Mo₁₅Te₁₉ [P6₃/m, No. 176], neutral tellurium vacancy, Te-rich regime; ML-r2SCAN; defect formation enthalpy ΔH_f 2.13 eV
Ca₃MgSn₂ [Ibam, No. 72]; ML-r2SCAN; compression modulus 34.7 GPa
Pt₃In/Ga₂AsSb(110); ML-r²SCAN with HSE06 band edges (remark: this method failed a lab check); n-type Schottky barrier height 0.22 eV
MgS0.5625Se0.4375/ZnTe on InP(001); ML-HSE06+SOC (remark: this method failed a lab check); valence-band edge of the first layer above that of the second layer -2.10 eV